Compound & Method & Remark & Conduction-band edge of the second layer above that of the first layer [eV] \\
\hline
LaSc0.25Al0.75O3/NaSb0.5Ta0.5O3 heterojunction on a (001) LaAl0.75Ga0.25O3 substrate & an ML model of a dielectric-dependent hybrid+SOC & this method failed a lab check & -0.92 \\